- MgGa12Hf4 in Im-3m: ML-r²SCAN plasma frequency 4.43 eV
- LaScO3/Ba0.5Sr0.5TiO3 on PrScO3(001): an ML model of a dielectric-dependent hybrid + SOC (remark: this method failed a lab check) ΔE_c (second layer relative to the first layer) -2.66 eV
- amorphous SiO2/HfO2 with an oxide layer of 50% Al and 50% Ge: ML-r²SCAN (remark: a learned potential made the glass; this method failed a lab check; the HfO2 is largely crystalline) threshold-voltage change (ΔV_TH) 0.121 V
- R-3m Bi(01-12) on Fm-3m Cu(111): ML-r2SCAN+rVV10 (remark: this method failed a lab check) work of separation per unit area 1.52 J/m2
- AlxGa1−xAs (x = 0.25)/AlAs on a (001) GaAs substrate: ML-HSE06 + SOC (remark: this method failed a lab check) ΔE_v (first layer relative to the second layer) 0.45 eV
- Ta0.3Si0.27Ti0.26Al0.17O2.06 glass: ML-r2SCAN+rVV10 (remark: a learned potential made the glass) density ρ 4.58 g/cm3
- BaHf0.5Ti0.5O3/La0.5Y0.5ScO3 on BaSnO3(001): an ML model of a dielectric-dependent hybrid + SOC (remark: this method failed a lab check) ΔE_c (second layer relative to the first layer) 1.89 eV
- Ca4Bi2O in I4/mmm, Sc on Ca's site: ML-r2SCAN+rVV10 with HSE06 band edges (remark: further charges may be stable) trap level E_t − E_v (0/1+) 1.30 eV
- Li4WO5 in I4/m, F on O's site: ML-HSE06 (remark: further charges may be stable) trap level E_t − E_v (0/1+) 3.84 eV
- tetragonal NbAs (101)/trigonal Te (10-10): ML-r2SCAN+rVV10 with HSE06 band edges (remark: this method failed a lab check) Schottky barrier to the conduction band 0.34 eV
- BeZr/a-Al2O3, with 2 interfacial O atoms per nm²: ML-r²SCAN (remark: a learned potential made the glass) unrelaxed work of separation 3.24 J/m2
- Se0.44As0.37Sb0.13Ga0.06 glass: ML-HSE06 (remark: a learned potential made the glass) estimated energy gap excluding band tails 1.88 eV
- β-(AlxGa1−x)2O3 (x = 0.75)/β-Al1.25In0.5Ga0.25O3 on a (010) β-Ga2O3 substrate: an ML model of a dielectric-dependent hybrid + SOC (remark: this method failed a lab check) ΔE_v (first layer relative to the second layer) 0.03 eV
- Na2SeO4 in Fddd, magnesium atom occupying a sodium lattice site, under the most favorable growth conditions for the defect: ML-r2SCAN with HSE06 band edges (remark: further charges may be stable) ΔH_f (E_F = E_VBM + E_g/2) 0.56 eV
- Ba4SnPb2Ca in P4/mmm: ML-r2SCAN+rVV10 bulk elastic modulus 26.9 GPa
- PtCr3Ti20Li2O52(111) slab in P2_1/c: ML-r²SCAN γ_surf 0.84 J/m2